Estimated by a model fitted to DFT

{"compound": "monoclinic HfO2", "system": "K substituting for Hf and the In_Hf substitutional defect on neighbouring sites", "method": "ML-estimated HSE06", "E_B (neutral) [eV]": 1.34}
{"compound": "monoclinic ZrO2", "system": "complex of N on the O site and a W_Zr substitution", "method": "ML-HSE06", "remark": "shallow levels aren't counted", "+4/+1 thermodynamic level (from VBM) [eV]": 1.24}
{"compound": "4H-SiC", "system": "one Se atom in place of a host Si atom and one Sc atom in place of a host Si atom on neighbouring sites", "method": "ML-predicted HSE06", "energy released by the reaction Sc_Si(-1) + Se_Si(+1) → Sc_Si–Se_Si(0) [eV]": 0.7}
{"compound": "α-GaN", "system": "Sc_Ga-Cl_i pair", "method": "estimated HSE06", "association energy for Sc_Ga(0) + Cl_i(-1) → Sc_Ga–Cl_i(-1) [eV]": 0.66}
{"compound": "Ga2O3", "system": "Fe_int [0], β-phase", "method": "ML-estimated r2SCAN", "hopping barrier for long-range diffusion [eV]": 0.19}
{"compound": "diamond cubic Si", "space_group": "Fd-3m", "system": "V_Si vacancy paired with a N_i interstitial", "method": "ML-estimated HSE06", "remark": "shallow levels aren't counted", "ε(+1/0) above the valence band maximum [eV]": 0.29}
{"compound": "TaN", "system": "Mn on N moving with a neighbouring V_N, WC-type", "method": "ML-predicted r2SCAN", "activation energy for migration [eV]": 4.76}
{"compound": "corundum (Al2O3)", "system": "Cu_Al-Zn_Al pair", "method": "surrogate HSE06", "binding energy associated with Cu_Al(+1) + Zn_Al(+1) → Cu_Al–Zn_Al(+2) [eV]": -0.05}
{"compound": "crystalline InGaZnO4, with Ga and Zn ordered in rows", "system": "complex of Cd at a site normally held by Zn and the Ga_Zn substitutional defect at nearest-neighbour separation", "method": "estimated HSE06", "Fermi-level-dependent binding energy at mid-gap [eV]": 0.06}
{"compound": "rutile SnO2", "space_group": "P42/mnm", "system": "nearest-neighbour configuration of a single H interstitial and the C_Sn substitutional defect", "method": "ML-HSE06", "remark": "shallow levels aren't counted", "+2/+1 thermodynamic level (from VBM) [eV]": 0.05}
{"compound": "rhombohedral LaAlO3", "space_group": "R-3c", "system": "yttrium on the aluminum site paired with a V_O vacancy", "method": "ML-HSE06", "binding energy (positive if they attract) (between neutral defects) [eV]": 0.45}
{"compound": "anatase TiO2", "system": "Si_Ti-Y_Ti complex", "method": "ML-predicted HSE06", "binding energy at E_F = mid-gap [eV]": 0.16}
{"compound": "β-Si3N4", "space_group": "P63/m", "system": "one B atom in place of a host Si atom as a nearest neighbour of Ta on the Si sublattice", "method": "surrogate HSE06", "binding energy (positive if they attract) (Fermi level at the valence band's top) [eV]": 0.32}
{"compound": "α-quartz SiO2", "system": "vacancy of Si next to interstitial H", "method": "ML-predicted HSE06", "remark": "shallow levels aren't counted", "thermodynamic charge transition level (-2/-3) from the valence band [eV]": 5.36}
{"compound": "zircon (ZrSiO4)", "system": "interstitial Li next to an extra, interstitial Mn atom", "method": "ML-HSE06", "pair binding energy for a Fermi level at mid-gap [eV]": -0.09}
{"compound": "wurtzite AlN", "space_group": "P63mc", "system": "La on Al's site next to P on Al's site", "method": "ML-predicted HSE06", "pair binding energy at total charge 0 [eV]": 0.66}